Surrogate-model predictions

a RuB2 (100) [Pmmn]/Li2S (111) [Fm-3m] stack was studied in ML-r²SCAN+rVV10 (remark: this method failed a lab check: work of separation), where its separation work equals 0.83 J/m².
a Zr5Ge3 (10-10) [P63/mcm]/FePd (001) [P4/mmm] stack was studied in ML-r²SCAN+rVV10, where its separation work equals 4.02 J/m².
Within ML-r²SCAN+rVV10, Pm-3n Nb3Sn(110) on P21/c SrNb2O6(010) (remark: this method failed a lab check: work of separation) is found to have a separation work of 2.16 J/m².
a SrSn (111) [Cmcm]/Mo (110) [Im-3m] stack was studied in ML-r²SCAN+rVV10, where its separation work equals 2.4 J/m².
an YPt3 (110) [Pm-3m]/Cd (10-10) [P63/mmc] stack was studied in ML-r²SCAN+rVV10, where its separation work equals 3.39 J/m².
I4/mmm MoSi2(101) on P-4m2 Si3Ge(210) [diamond structure (310)] was studied in ML-r²SCAN+rVV10 (remark: this method failed a lab check: work of separation), where its separation work equals 2.44 J/m².
an AlB2 (10-11) [P6/mmm]/Ir (100) [Fm-3m] stack was studied in ML-r²SCAN+rVV10, where its separation work equals 5.06 J/m².
a RuO2 (101) [P42/mnm]/ZrRu (110) [Pm-3m] stack was studied in ML-r²SCAN+rVV10, where its separation work equals 4.2 J/m².
Within ML-r²SCAN+rVV10, I41md NbAs(001) on I4/mcm Nb5Si3(110) is found to have a separation work of 5.13 J/m².
Within ML-r²SCAN+rVV10, Cu(001) on Pt-ended PtCoO2(0001) (delafossite structure) (remark: this method has passed no lab check, and failed one on pairs that react) is found to have an ideal work of separation (W_sep) of 5.06 J/m².
Within ML-r²SCAN+rVV10, a KNdS2 (0001) [R-3m]/Na2Se (111) [Fm-3m] stack is found to have a separation work of 0.45 J/m².
I41/amd WB(001) on Pm-3m NdHg(100) was studied in ML-r²SCAN+rVV10, where its separation work equals 3.23 J/m².
Within ML-r²SCAN+rVV10, SnO2 (100) with a Hf (0001) overlayer (remark: this method failed a lab check: a work of adhesion's change between two substrates) is found to have an ideal work of separation (W_sep) of 5.6 J/m².
Within ML-r²SCAN+rVV10, a V2AlC (0001) [P63/mmc]/TiPtSn (110) [F-43m] stack (remark: this method failed a lab check: work of separation) is found to have a separation work of 4.09 J/m².
Within ML-r²SCAN+rVV10, Pnma Co2Si(101) on Cmcm HfGe2(021) is found to have a separation work of 3.35 J/m².
a Ta3Al2C (100) [P4132]/Sc4C3 (100) [I-43d] stack was studied in ML-r²SCAN+rVV10 (remark: this method failed a lab check: work of separation), where its separation work equals 3.65 J/m².